Output of a DFT surrogate for possibly hypothetical materials (not simulated directly).

With ML-DFT (r2SCAN), we obtain for a-HfO2 covered by WV (remark: a learned potential made the glass) an unrelaxed work of separation of 3.25 J m-2. With ML-DFT (r2SCAN), we obtain for a-SiO2 covered by NbTa (remark: a learned potential made the glass) an unrelaxed work of separation of 2.51 J m-2. With ML-DFT (r2SCAN), we obtain for Fe3Os on amorphous Al2O3 (remark: a learned potential made the glass) an unrelaxed work of separation of 1.91 J m-2. With ML-DFT (r2SCAN), we obtain for crystalline W3Ru on amorphous HfSiO4 with 7 O/nm² between them (remark: a learned potential made the glass) an unrelaxed work of separation of 1.16 J m-2. Calculations on a-HfO2 covered by BiRe with ML-DFT (r2SCAN) (remark: a learned potential made the glass) yield an unrelaxed work of separation of 0.14 J m-2. Calculations on a-ZrO2 covered by largely disordered Cd3Al, with 7 O/nm² at the interface with ML-DFT (r2SCAN) (remark: a learned potential made the glass) yield an unrelaxed work of separation of 3.94 J m-2. Calculations on a-HfSiO4 covered by crystalline NbZrN2 with ML-DFT (r2SCAN) (remark: a learned potential made the glass) yield an unrelaxed work of separation of 1.03 J m-2. With ML-DFT (r2SCAN), we obtain for a-ZrO2 covered by CrHf, with 4.5 O/nm² at the interface (remark: a learned potential made the glass) an unrelaxed work of separation of 3.95 J m-2. Calculations on a-Al2O3 covered by NiSb with ML-DFT (r2SCAN) (remark: a learned potential made the glass) yield an unrelaxed work of separation of 0.13 J m-2. Calculations on crystalline BeZr on amorphous Al2O3 with ML-DFT (r2SCAN) (remark: a learned potential made the glass) yield an unrelaxed work of separation of 3.76 J m-2. With ML-DFT (r2SCAN), we obtain for a-HfO2 covered by largely disordered W3Ba, with 2 O/nm² at the interface (remark: a learned potential made the glass) an unrelaxed work of separation of 2.76 J m-2. With ML-DFT (r2SCAN), we obtain for a-SiO2 covered by Ca3Lu (remark: a learned potential made the glass) an unrelaxed work of separation of 3.41 J m-2. With ML-DFT (r2SCAN), we obtain for a-Al2O3 covered by MgPd, with 7 O/nm² at the interface (remark: a learned potential made the glass) an unrelaxed work of separation of 3.38 J m-2. Calculations on a-HfSiO4 covered by Sc3Nb with ML-DFT (r2SCAN) (remark: a learned potential made the glass) yield an unrelaxed work of separation of 3.52 J m-2. With ML-DFT (r2SCAN), we obtain for Mn on amorphous ZrO2 (remark: a learned potential made the glass) an unrelaxed work of separation of 3.01 J m-2. With ML-DFT (r2SCAN), we obtain for a-HfO2 covered by CrNb, with 4.5 O/nm² at the interface (remark: a learned potential made the glass) an unrelaxed work of separation of 3.17 J m-2. With ML-DFT (r2SCAN), we obtain for a-Al2O3 covered by FeSi (remark: a learned potential made the glass) an unrelaxed work of separation of 1.11 J m-2. With ML-DFT (r2SCAN), we obtain for a-Al2O3 covered by AlCd, with 2 O/nm² at the interface (remark: a learned potential made the glass) an unrelaxed work of separation of 2.05 J m-2. With ML-DFT (r2SCAN), we obtain for a-SiO2 covered by HfTa (remark: a learned potential made the glass) an unrelaxed work of separation of 3.14 J m-2. Calculations on a-ZrO2 covered by crystalline Mo3VC4 with ML-DFT (r2SCAN) (remark: a learned potential made the glass) yield an unrelaxed work of separation of 1.38 J m-2. Calculations on a-HfO2 covered by crystalline RuTc with ML-DFT (r2SCAN) (remark: a learned potential made the glass) yield an unrelaxed work of separation of 1.90 J m-2. Calculations on W3Ta on amorphous Al2O3 with ML-DFT (r2SCAN) (remark: a learned potential made the glass) yield an unrelaxed work of separation of 2.74 J m-2. With ML-DFT (r2SCAN), we obtain for Tl3W on amorphous HfO2 (remark: a learned potential made the glass) an unrelaxed work of separation of 0.44 J m-2. With ML-DFT (r2SCAN), we obtain for a-Al2O3 covered by largely disordered TiSr (remark: a learned potential made the glass) an unrelaxed work of separation of 3.50 J m-2.